{"formula": "melt-quenched amorphous 62WO3–38SiO2 (mol%)", "xc": "ML-r2SCAN+rVV10", "remark": "a learned potential made the glass", "formation energy per atom (E_form) [eV atom⁻¹]": -2.44}
{"formula": "amorphous C93H7 at 2.519 g/cm³", "xc": "ML-r2SCAN+rVV10", "remark": "a learned potential made the glass", "formation energy per atom (E_form) [eV atom⁻¹]": 0.55}
{"formula": "amorphous Hf68Ta18Al14 oxide", "xc": "ML-r2SCAN+rVV10", "remark": "a learned potential made the glass", "formation energy per atom (E_form) [eV atom⁻¹]": -3.53}
{"formula": "melt-quenched amorphous Si0.8B0.2O0.93N0.646", "xc": "ML-r2SCAN+rVV10", "remark": "a learned potential made the glass", "formation energy per atom (E_form) [eV atom⁻¹]": -2.02}
{"formula": "amorphous Hf68Si24B8 oxide", "xc": "ML-r2SCAN+rVV10", "remark": "a learned potential made the glass", "formation energy per atom (E_form) [eV atom⁻¹]": -3.43}
{"formula": "a-Co20Fe39B33Ta8", "xc": "ML-r²SCAN", "remark": "a learned potential made the glass", "formation energy per atom (E_form) [eV atom⁻¹]": -0.06}
{"formula": "melt-quenched amorphous Ge54Te29Se17", "xc": "ML-r2SCAN+rVV10", "remark": "a learned potential made the glass", "formation energy per atom (E_form) [eV atom⁻¹]": 0.02}
{"formula": "melt-quenched amorphous 49.4PbO–17.6Al2O3–32.9GeO2 (mol%)", "xc": "ML-r2SCAN+rVV10", "remark": "a learned potential made the glass", "formation energy per atom (E_form) [eV atom⁻¹]": -2.08}